YAu₃B₂ (#191) by ML-r2SCAN meta-GGA (remark: probably metallic, and in good metals electrons carry most of the heat) -> amorphous limit of the lattice thermal conductivity 0.735 W/(m·K)
Ca₂Rh₃Ir (#194) by ML-r2SCAN meta-GGA (remark: probably metallic, and in good metals electrons carry most of the heat) -> amorphous limit of the lattice thermal conductivity 0.815 W/(m·K)
CuMo₂ (#139) by ML-r2SCAN meta-GGA (remark: probably metallic, and in good metals electrons carry most of the heat) -> amorphous limit of the lattice thermal conductivity 1.15 W/(m·K)
BaPd₄In₆ (#187) by ML-r2SCAN meta-GGA (remark: probably metallic, and in good metals electrons carry most of the heat) -> amorphous limit of the lattice thermal conductivity 0.552 W/(m·K)
ZrAl2Si2Ir2 (P21/m) by ML-r2SCAN meta-GGA (remark: probably metallic, and in good metals electrons carry most of the heat) -> amorphous limit of the lattice thermal conductivity 1.03 W/(m·K)
EuCu₅Au (#166) by ML-r2SCAN meta-GGA (remark: probably metallic, and in good metals electrons carry most of the heat) -> amorphous limit of the lattice thermal conductivity 0.685 W/(m·K)
Na₂TbWO₄(PO₄) (#73) by ML-r2SCAN meta-GGA -> amorphous limit of the lattice thermal conductivity 0.89 W/(m·K)
SrLaIn₂Ge₂ (#99) by ML-r2SCAN meta-GGA (remark: probably metallic, and in good metals electrons carry most of the heat) -> amorphous limit of the lattice thermal conductivity 0.462 W/(m·K)
C₄H₄CuN₄O₆ (#53) by ML-r2SCAN+rVV10 -> amorphous limit of the lattice thermal conductivity 1.06 W/(m·K)
La8AsTe3 (Pm) by ML-r2SCAN meta-GGA (remark: probably metallic, and in good metals electrons carry most of the heat) -> amorphous limit of the lattice thermal conductivity 0.396 W/(m·K)
Ca₂Ti₄Zn₄CoRh (#63) by ML-r2SCAN meta-GGA (remark: probably metallic, and in good metals electrons carry most of the heat) -> amorphous limit of the lattice thermal conductivity 0.84 W/(m·K)
Sr₃Li₂MoRh₂O₁₁ (#65) by ML-r2SCAN meta-GGA (remark: probably metallic, and in good metals electrons carry most of the heat) -> amorphous limit of the lattice thermal conductivity 1.39 W/(m·K)